CuIn5Se8 (C2) was studied in ML-r2SCAN+rVV10, where its hole mass equals 1.03 m_e.
InScF6 (R-3, no. 148) was studied in ML-r2SCAN+rVV10, averaged at 300 K, where its mean hole mass equals 7.9 mₑ.
ErBiCl6 (C2, no. 5) was studied in ML-r2SCAN+rVV10, where its hole mass equals 2.80 m_e.
SrAc2Br8 (C2/m) was studied in ML-r2SCAN+rVV10, where its hole mass equals 1.85 m_e.
Within ML-r2SCAN+U, Br2MgCrF7 (P-1) is found to have a hole mass of 6.1 m_e.
Ra3B2N4 (P21/c, no. 14) was studied in ML-r2SCAN, where its hole mass equals 4.1 m_e.
NaLiSiO3 (P1, no. 1) was studied in ML-r2SCAN, where its hole mass equals 8.3 m_e.
Rb2PdBr2Cl2 (Cmmm) was studied in ML-r2SCAN+rVV10, where its hole mass equals 4.8 m_e.
Within ML-r2SCAN, CuSi3SeO10 (Pnma, no. 62) is found to have a hole mass of 15.9 m_e.
Within ML-r2SCAN+rVV10, AsTeI (P3m1, no. 156) is found to have a hole mass of 0.66 m_e.
Within ML-r2SCAN, NaNiSiO3(OH) (P212121) is found to have a hole mass of 7.0 m_e.
Within ML-r2SCAN+rVV10, K2TlP (Amm2, no. 38) is found to have a hole mass of 1.01 m_e.